Source of all values: a machine-learned model estimating the named method's output, not calculations or measurements. Some random noise has been added.

In the ML-estimated HSE06 description of a pair of adjacent defects in germanium comprising Nb on a host lattice site and vanadium at a site normally held by Ge, the binding energy (energy released when two neutral defects form a neutral pair) is 0.40 eV.
The ML-estimated r2SCAN number for the interfacial segregation energy (energy at the preferred interface site, taking the semiconductor interior as zero) of Bi substituting for Si at the ScZn/Si(001) interface (remark: an idealized interface) is about -1.8 eV.
What does ML-estimated HSE06 give for the binding energy (cost of moving the two defects far apart, all species neutral) of interstitial Al adjacent to Cr occupying one Si site in silicon? about 3.8 eV.
With the ML-estimated r2SCAN functional, the relaxed separation energy per unit area for Cu(001)/ζ-Fe2N-type W2C(111) with a sheet density of 1.2e15 H atoms per cm² between film and substrate (remark: not checked against measurements) works out to 1.7 J/m2.
ML-estimated r2SCAN predicts the work of separation for ZrO2(100) (polar orthorhombic hafnia structure) coated with Al(001), with Cl at a dose of 1.3e15 cm^-2 at the boundary (remark: not checked against measurements) to be 0.56 J/m2.
Our ML-estimated HSE06 estimate of the pair binding energy (neutral charge states, negative if unbound) for interstitial Zn adjacent to Mo substituting for Cd in zinc-blende CdTe is 1.0 eV.
The table lists the ML-estimated HSE06 binding energy (energy released when two neutral defects form a neutral pair) for a single Sr atom replacing W and the H_i defect side by side in bulk 2H-WS2 as 1.41 eV.
The ML-estimated HSE06 value of the pairwise binding energy for Y2O3 (Ia-3) with a vacancy left by a missing Y atom sitting right next to the Be_Y substitutional defect (remark: all defects neutral) is 0.3 eV.
Checked the ML-estimated r2SCAN+rVV10 film-substrate work of separation (including relaxation, with the impurity remaining on the surface where it is more stable) for the Zn(0001)-on-Ti-ended Mn5Si3-type Ti5Si3(10-11) interface carrying 5.7e14 atoms/cm² of C (remark: this method has passed no lab check, and failed one on pairs that react) and got 1.7 J/m².
